At the ML-r2SCAN+D3 level, amorphous Si17Te6S77 (remark: a learned potential made the glass) shows a formation energy of -0.3 eV/atom.
According to ML-r2SCAN, amorphous 75.8SiO2-15.5Ta2O5-8.7Sc2O3 (mol%) (remark: a learned potential made the glass) has a formation energy of -3.0 eV/atom.
At the ML-r2SCAN level, amorphous Si0.71Al0.29O1.067N0.525 (remark: a learned potential made the glass) shows a formation energy of -2.3 eV/atom.
According to ML-r2SCAN+D3, amorphous As36Si8S38Se18 (remark: a learned potential made the glass) has a formation energy of -0.2 eV/atom.
At the ML-r2SCAN+D3 level, amorphous Ga30Se70 (remark: a learned potential made the glass) shows a formation energy of -0.4 eV/atom.
According to ML-r2SCAN, amorphous As80Al20 oxynitride with 26% N (remark: a learned potential made the glass) has a formation energy of -1.7 eV/atom.
At the ML-r2SCAN+D3 level, amorphous Al17As4S79 (remark: a learned potential made the glass) shows a formation energy of -0.3 eV/atom.
According to ML-r2SCAN+D3, amorphous Ga7Si5Te88 (remark: a learned potential made the glass) has a formation energy of 0.0 eV/atom.
According to ML-r2SCAN+D3, amorphous Hf33Se67 (remark: a learned potential made the glass) has a formation energy of -1.2 eV/atom.
At the ML-r2SCAN+D3 level, amorphous P18Ge18Ga6S58 (remark: a learned potential made the glass) shows a formation energy of -0.3 eV/atom.
At the ML-r2SCAN level, amorphous Ta0.48Si0.45Ti0.07O1.629N0.407 (remark: a learned potential made the glass) shows a formation energy of -2.5 eV/atom.
According to ML-r2SCAN, amorphous Si84Al16 oxynitride with 40% N (remark: a learned potential made the glass) has a formation energy of -2.1 eV/atom.
According to ML-r2SCAN+D3, amorphous Ge17Ga14Se58Te11 (remark: a learned potential made the glass) has a formation energy of -0.3 eV/atom.
According to ML-r2SCAN, amorphous Ta0.65Ga0.35O1.143N0.671 (remark: a learned potential made the glass) has a formation energy of -2.0 eV/atom.
At the ML-r2SCAN level, amorphous As84Al16 oxynitride with 21% N (remark: a learned potential made the glass) shows a formation energy of -1.7 eV/atom.
According to ML-r2SCAN, amorphous Ga84Ti16 oxynitride with 28% N (remark: a learned potential made the glass) has a formation energy of -1.9 eV/atom.